# Predictions of a model fitted to DFT (not simulated directly)

A neutral Ge vacancy in Ta5Ge3 (I4/mcm) (Ge-rich) was studied in ML-DFT (r2SCAN), where its defect formation energy equals 1.9 eV.